Estimates, from a fitted model

Columns: ML-estimated highest phonon frequency ω_max [cm⁻¹]; ML-estimated Knoop hardness [HV]
N2PdRb2 | 1100 228
Zn2AlTaN4 | 850 1234
Li6ZrMn9Ni3O26 | 670 874
Cu2PtCl6 | 380 131
AgF4SeV | 650 215
AsKSe [P4/nmm, tetragonal] | 280 103
Li2.15Mn3Ni0.85O8 [P4332, cubic] | 650 798
Cs0.29Na0.71Cl | 200 25.4
Br2OSb | 640 115
HfNa2Se3 | 220 145
BrCu3 | 220 138
Ge3Hf4In | 250 564
Ga2NaNd2 | 200 310
CuS2Br | 400 166
Na3O6SbZn2 | 610 357
Br4EuO7Pb6Rh | 550 213